The following values are all machine-learning estimates of the named functional's results, rather than calculations or measurements. Some random noise has been added.

Note on the amorphous Y0.6B0.4O1.5/Si(001) interface with one Se atom in place of a host Si atom (remark: an idealized interface; a learned potential made the glass): segregation energy (minimum dopant energy over interface sites minus its energy within the semiconductor) with surrogate r2SCAN is about -1.17 eV.
The neutral-state binding energy obtained with surrogate HSE06 for the first-neighbour pair formed by an extra Zn atom on the monolayer and an extra Mn atom on the monolayer in monolayer WS2 is 2.29 eV.
The predicted overall binding energy for a vacancy whose nearest neighbours include one Mg and two Se in silicon (remark: all defects neutral), using surrogate HSE06, is 7.7 eV.
With the surrogate r2SCAN+rVV10 functional, the separation energy per unit area (after relaxation, impurity kept on the side that minimizes the energy) for the CuPd(110)-on-rutile-type IrO2(100) interface carrying C at a dose of 7.1e14 cm^-2 (remark: this method has passed no lab check, and failed one on pairs that react) works out to about 1.99 J/m².
For the interface segregation energy (lowest-energy interface site minus semiconductor bulk site) of one Al atom in place of a host Si atom at the boundary between Si(110) and a film of Ca (remark: an idealized interface), surrogate r2SCAN yields -1.1 eV.
Within surrogate r2SCAN, the bulk-to-interface transfer energy (dopant energy at the best interface site minus that in the semiconductor) for Zn occupying one Si site in the interfacial region of ScAl3 (Cu3Au type)/Si(110) (remark: an idealized interface) comes to about -2.01 eV.
The surrogate HSE06 functional places the association energy (energy released on pairing, with all species neutral) for Ru substituting for Be adjacent to the Br_O substitutional defect in wurtzite BeO at 1.3 eV.
The surrogate HSE06 result for the defect binding energy (pair and separate parts all uncharged, positive means bound) of the nearest-neighbour pair of the Ba_Te substitutional defect and C on the Te sublattice in monolayer MoTe2 is 0.7 eV.
Within surrogate HSE06, the total binding energy (fully separated minus clustered, neutral charge states throughout) for a vacancy whose nearest neighbours include two P and one Mg in Ge comes to 4.50 eV.
Density functional theory with surrogate r2SCAN puts the segregation energy per atom (most stable interface position minus a position inside the semiconductor) for substitutional Bi at the SiGe(001) face beneath a layer of Cr3Ge (A15) (remark: an idealized interface) at -1.72 eV.
The table lists the surrogate HSE06 neutral binding energy (referenced to the two isolated neutral defects, positive if pairing is favoured) for substitutional vanadium on the Ge site immediately neighbouring Be occupying one Ge site in SiGe, ordered as zinc blende (the real alloy is random) as 0.8 eV.
